Surrogate-model predictions

We ran surrogate DFT-r2SCAN on palladium diffusing interstitially in zinc-blende ZnS (q=0) and found that its migration barrier is 0.59 eV.

When the complex formed by an yttrium-on-gallium substitution and hydrogen in an interstitial position in zinc-blende gallium phosphide (F-43m) is calculated with surrogate DFT-HSE06, the binding energy (positive means attraction) for (Y_Ga-H_i)^{+1} from Y_Ga^{0} + H_i^{+1} is 0.41 eV.

We ran surrogate DFT-HSE06 on Al on Ge's site next to Br on O's site in rutile GeO2 (P42/mnm) (remark: shallow levels aren't counted) and found that its (+2/+1) defect level above the top of the valence band is 0.29 eV.

When the complex formed by a strontium-on-gallium substitution and a gallium vacancy defect in zinc-blende gallium arsenide is calculated with ML-estimated DFT-HSE06 (remark: shallow levels aren't counted), the (-1/-2) defect level above the top of the valence band is 0.59 eV.

We ran ML-estimated DFT-HSE06 on the complex formed by nitrogen in an interstitial position and nickel in an interstitial position in monoclinic hafnium oxide (P2_1/c) and found that its binding energy (positive means attraction) for neutral defects is 1.73 eV.

When Ca on Sn's site next to Si on Sn's site in rutile SnO2 (P42/mnm) is calculated with estimated DFT-HSE06, the binding energy (positive means attraction) for (Ca_Sn-Si_Sn)^{+1} from Ca_Sn^{0} + Si_Sn^{+1} is 1.22 eV.

When the complex formed by a lithium-on-zinc substitution and a titanium-on-zinc substitution in wurtzite zinc oxide is calculated with ML-DFT-HSE06, the binding energy (positive means attraction) for neutral defects is 3.26 eV.

We ran ML-predicted DFT-r2SCAN on chromium diffusing interstitially in orthorhombic yttrium fluoride (q=0) and found that its migration barrier is 0.89 eV.

When vacancy-mediated chlorine diffusion on the arsenic sublattice in zinc-blende aluminum arsenide (q=+3) is calculated with estimated DFT-r2SCAN, the migration barrier is 2.39 eV.

When Mg on C's site next to S on Si's site in 4H-SiC (P63mc) is calculated with ML-DFT-HSE06, the binding energy (positive means attraction) for (Mg_C-S_Si)^{-1} from Mg_C^{-2} + S_Si^{+1} is 2.67 eV.

When Mg on La's site next to Mg on La's site in hexagonal La2O3 (P-3m1) is calculated with estimated DFT-HSE06 (remark: shallow levels aren't counted), the (0/-2) defect level below the bottom of the conduction band is 4.2 eV.

When Ni migration by the interstitial mechanism in Cu2O (Pn-3m) (cuprite, charge +2) is calculated with ML-estimated DFT-r2SCAN, the migration barrier is 0.5 eV.

We ran surrogate DFT-HSE06 on the complex formed by an aluminum-on-cerium substitution and an aluminum-on-cerium substitution in ceria (CeO2) (Fm-3m) and found that its binding energy (positive means attraction) for (Al_Ce-Al_Ce)^{-2} from Al_Ce^{-1} + Al_Ce^{-1} is 0.21 eV.

We ran estimated DFT-HSE06 on vacancy-mediated nickel diffusion on the aluminum sublattice in corundum alumina (q=0) and found that its migration barrier is 2.85 eV.

We ran estimated DFT-HSE06 on the complex formed by palladium on a lattice site and manganese in an interstitial position in c-silicon and found that its binding energy (positive means attraction) for (Pd_Si-Mn_i)^{+2} from Pd_Si^{0} + Mn_i^{+2} is 0.93 eV.

We ran ML-estimated DFT-HSE06 on the complex formed by a carbon-on-boron substitution and a niobium-on-boron substitution in c-boron nitride (remark: shallow levels aren't counted) and found that its (-1/-2) defect level above the top of the valence band is 5.64 eV.

We ran surrogate DFT-HSE06 on the complex formed by a cadmium-on-tungsten substitution and oxygen in an interstitial position in 2H-tungsten diselenide and found that its binding energy (positive means attraction) for neutral defects is 0.47 eV.

When interstitial Li next to interstitial Li in wurtzite GaN (P63mc) is calculated with surrogate DFT-HSE06, the binding energy (positive means attraction) for neutral defects is -0.29 eV.

We ran estimated DFT-HSE06 on the complex formed by a chlorine-on-oxygen substitution and a sulfur-on-oxygen substitution in alpha-tin monoxide (P4/nmm) and found that its binding energy (positive means attraction) for (Cl_O-S_O)^{+1} from Cl_O^{+1} + S_O^{0} is 0.06 eV.

We ran estimated DFT-HSE06 on the complex formed by a phosphorus-on-oxygen substitution and a zirconium-on-gallium substitution in beta-gallium oxide and found that its binding energy (positive means attraction) for (P_O-Zr_Ga)^{+4} from P_O^{+3} + Zr_Ga^{+1} is -1.33 eV.

When the complex formed by fluorine in an interstitial position and vanadium in an interstitial position in cubic indium oxide is calculated with ML-predicted DFT-HSE06, the binding energy (positive means attraction) for (F_i-vanadium_i)^{+2} from F_i^{-1} + vanadium_i^{+3} is 1.39 eV.

We ran ML-estimated DFT-HSE06 on tantalum diffusing interstitially in zinc-blende boron arsenide (q=+1) and found that its migration barrier is 2.66 eV.

We ran ML-estimated DFT-HSE06 on the complex formed by a magnesium-on-zirconium substitution and copper in an interstitial position in baddeleyite (zirconia) (remark: shallow levels aren't counted) and found that its (+1/0) defect level below the bottom of the conduction band is 4.22 eV.

We ran estimated DFT-HSE06 on the complex formed by a silver-on-silicon substitution and copper in an interstitial position in zinc-blende GeSi (an ordered alloy) and found that its binding energy (positive means attraction) for neutral defects is 1.38 eV.